- In (101) deposited on C40-type VSi2 (11−21): ML-r²SCAN+rVV10 (remark: this method failed a lab check) interfacial work of separation 1.61 J m-2
- CsKAg2Cl4 (I222, No. 23): ML-r²SCAN+rVV10 predicted bandgap energy 2.24 eV